A fitted model's guesses for real and hypothetical materials

ML-r²SCAN+rVV10 with HSE06 band edges run on SiO₂(110) [I4̄2d]/tetragonal AgTaF₆(102) stack finished: band offset VBM(SiO₂) − VBM(AgTaF₆) = -2.0 eV
ML-r²SCAN+rVV10 with HSE06 band edges run on antiferroelectric PbZrO₃(001)/hexagonal BeO(101̄0) stack finished: band offset VBM(PbZrO₃) − VBM(BeO) = 1.3 eV
ML-r²SCAN+rVV10 with HSE06 band edges run on tetragonal AgYTe₂(001)/orthorhombic CdP₂(100) stack finished: band offset VBM(AgYTe₂) − VBM(CdP₂) = 0.1 eV
ML-r²SCAN+rVV10 with HSE06 band edges run on tetragonal SnF₄(001)/tetragonal Ga₂AsP(100) [zincblende (110)] stack finished: band offset VBM(SnF₄) − VBM(Ga₂AsP) = -5.4 eV
ML-r²SCAN+rVV10 with HSE06 band edges run on Fm-3m RbCl(110) on I-42d CuGaSe2(110), fit 2 finished: band offset VBM(RbCl) − VBM(CuGaSe₂) = -3.2 eV
ML-r²SCAN+rVV10 with HSE06 band edges run on trigonal Te(101̄0)/tetragonal HgCdTe₂(100) [zincblende (110)] stack, lattice match 3 finished: band offset VBM(Te) − VBM(HgCdTe₂) = 0.3 eV
ML-r²SCAN+rVV10 with HSE06 band edges run on Pbcn MgTe2O5(010) on Fd-3m Y2Ti2O7(100) finished: band offset VBM(MgTe₂O₅) − VBM(Y₂Ti₂O₇) = 1.5 eV
ML-r²SCAN+rVV10 with HSE06 band edges run on R-3 CrCl3(0001) on R3m MoS2(0001) finished: band offset VBM(CrCl₃) − VBM(MoS₂) = -2.7 eV
ML-r²SCAN+rVV10 with HSE06 band edges run on tetragonal Tb₂O₂Te(101)/tetragonal GeO₂(100) stack (remark: 4f levels left out) finished: band offset VBM(Tb₂O₂Te) − VBM(GeO₂) = 4.0 eV
ML-r²SCAN+rVV10 with HSE06 band edges run on orthorhombic SrHfO₃(101)/tetragonal BaHfN₂(001) stack finished: band offset VBM(SrHfO₃) − VBM(BaHfN₂) = -2.0 eV
ML-r²SCAN+rVV10 with HSE06 band edges run on rhombohedral Ba₂PCl(101̄4)/rhombohedral Al₂O₃(0001) stack finished: band offset VBM(Ba₂PCl) − VBM(Al₂O₃) = 3.9 eV
ML-r²SCAN+rVV10 with HSE06 band edges run on P21/m V2O5(001) on R-3 BiI3(01-12) finished: band offset VBM(V₂O₅) − VBM(BiI₃) = -2.5 eV
ML-r²SCAN+rVV10 with HSE06 band edges run on tetragonal CuAlS₂(101)/C-type Dy₂O₃(110) stack (remark: 4f levels left out) finished: band offset VBM(CuAlS₂) − VBM(Dy₂O₃) = 2.2 eV
ML-r²SCAN+rVV10 with HSE06 band edges run on cubic LiI(100)/cubic Ge(100) stack, lattice match 3 finished: band offset VBM(LiI) − VBM(Ge) = -2.3 eV
ML-r²SCAN+rVV10 with HSE06 band edges run on tetragonal Zr₃GeO₈(001)/hexagonal WTe₂(0001) stack, lattice match 2 finished: band offset VBM(Zr₃GeO₈) − VBM(WTe₂) = -3.7 eV
ML-r²SCAN+rVV10 with HSE06 band edges run on Fm-3m AgBr(100) on Fd-3m Ge(100) finished: band offset VBM(AgBr) − VBM(Ge) = -1.3 eV
ML-r²SCAN+rVV10 with HSE06 band edges run on cubic BaF₂(111)/TiO₂(100) [P4₂/mnm] stack finished: band offset VBM(BaF₂) − VBM(TiO₂) = -2.2 eV
ML-r²SCAN+rVV10 with HSE06 band edges run on yellow TlI(111)/tetragonal ZnGa₂Te₄(100) stack finished: band offset VBM(TlI) − VBM(ZnGa₂Te₄) = 0.1 eV
ML-r²SCAN+rVV10 with HSE06 band edges run on trigonal BaMg₂Sb₂(0001)/tetragonal AlInP₂(100) [zincblende (110)] stack finished: band offset VBM(BaMg₂Sb₂) − VBM(AlInP₂) = 0.5 eV
ML-r²SCAN+rVV10 with HSE06 band edges run on monoclinic Nb₂O₅(111)/orthorhombic LaOS(201) stack, lattice match 2 finished: band offset VBM(Nb₂O₅) − VBM(LaOS) = -3.0 eV
ML-r²SCAN+rVV10 with HSE06 band edges run on P-3m1 Ge2As2Te5(0001) on Pnma BaI2(001), fit 2 finished: band offset VBM(Ge₂As₂Te₅) − VBM(BaI₂) = 1.1 eV
ML-r²SCAN+rVV10 with HSE06 band edges run on Fm-3m Cs2PbCl6(111) on P-1 HfZrO4(001) [baddeleyite (001)] finished: band offset VBM(Cs₂PbCl₆) − VBM(HfZrO₄) = -0.8 eV
ML-r²SCAN+rVV10 with HSE06 band edges run on orthorhombic CrSBr(001)/rhombohedral RbPrSe₂(101̄1) stack (remark: 4f levels left out) finished: band offset VBM(CrSBr) − VBM(RbPrSe₂) = -1.2 eV
ML-r²SCAN+rVV10 with HSE06 band edges run on tetragonal BaAu₂O₄(112)/orthorhombic Te₂SO₇(010) stack finished: band offset VBM(BaAu₂O₄) − VBM(Te₂SO₇) = 2.0 eV